1. ordered Sn₀.₂₅Si₀.₇₅ in C2, no. 5, silicon vacancy: ML-DD-RSH-CAM (remark: further charges may be stable) (0/-1) level relative to the valence band maximum 0.51 eV
2. Na2Sn(OH)6 in P21/c, (010) surface, from the bulk band edges: ML-DFT (r2SCAN) ionisation energy 6.21 eV
3. largely disordered AlPt on top of amorphous Al₂O₃: ML-DFT (r2SCAN) (remark: a learned potential made the glass) work per unit area to separate the interface without relaxation 2.19 J m-2
4. CaKAs in Pnma, no. 62: ML-r2SCAN+rVV10 average electron effective mass 0.274 m_e
5. amorphous Nb₀.₆Zr₀.₄O₁.₄N₀.₆/MoSe₂ monolayer heterojunction: ML-r2SCAN with hybrid band edges (remark: a learned potential made the glass; this method failed a lab check) conduction band offset ΔEc (positive if lower in MoSe₂) 0.03 eV
6. Sn3TeS2 in Amm2: ML-r2SCAN+rVV10 (remark: without LO-TO splitting) top zone-centre optical mode 234 cm^-1
7. Al₆Cu₃NiAs₂Au₂₀ in P4/nmm, no. 129: ML-DFT (r2SCAN) ωp 4.97 eV
8. Pb₂SrS₃ in Immm, no. 71, neutral sulfur vacancy, μ_S at the S-rich limit: ML-r2SCAN+rVV10 energy of formation 3.20 eV